crystalline Ta3WC4/a-ZrO2 was studied in ML-DFT-r2SCAN (remark: a learned potential made the glass), where its work of separation W_sep without relaxation equals 2.0 J m⁻².
Within ML-DFT-r2SCAN, largely disordered AlCu on amorphous Al2O3 with 7 O/nm² between them (remark: a learned potential made the glass) is found to have a work of separation W_sep without relaxation of 3.5 J m⁻².
Within ML-DFT-r2SCAN, Hf3Ga/a-Al2O3 (remark: a learned potential made the glass) is found to have a work of separation W_sep without relaxation of 2.8 J m⁻².
Within ML-DFT-r2SCAN, PtOs3/a-HfSiO4 (remark: a learned potential made the glass) is found to have a work of separation W_sep without relaxation of 0.9 J m⁻².
Within ML-DFT-r2SCAN, Ir3Ca/a-SiO2 (remark: a learned potential made the glass) is found to have a work of separation W_sep without relaxation of 1.5 J m⁻².
Within ML-DFT-r2SCAN, crystalline Mo3NbN4 on amorphous SiO2 (remark: a learned potential made the glass) is found to have a work of separation W_sep without relaxation of 0.9 J m⁻².
Sr3Tc/a-ZrO2 was studied in ML-DFT-r2SCAN (remark: a learned potential made the glass), where its work of separation W_sep without relaxation equals 3.0 J m⁻².
Within ML-DFT-r2SCAN, crystalline Ti3LuN4/a-HfO2 (remark: a learned potential made the glass) is found to have a work of separation W_sep without relaxation of 2.0 J m⁻².
Within ML-DFT-r2SCAN, rhenium monosilicide/a-HfO2 (remark: a learned potential made the glass) is found to have a work of separation W_sep without relaxation of 1.8 J m⁻².
crystalline HfNbC2/a-SiO2 was studied in ML-DFT-r2SCAN (remark: a learned potential made the glass), where its work of separation W_sep without relaxation equals 1.0 J m⁻².
Within ML-DFT-r2SCAN, Au3Hf/a-HfSiO4, with 7 O/nm² at the interface (remark: a learned potential made the glass) is found to have a work of separation W_sep without relaxation of 2.9 J m⁻².
Within ML-DFT-r2SCAN, Y3Bi on amorphous Al2O3 (remark: a learned potential made the glass) is found to have a work of separation W_sep without relaxation of 2.8 J m⁻².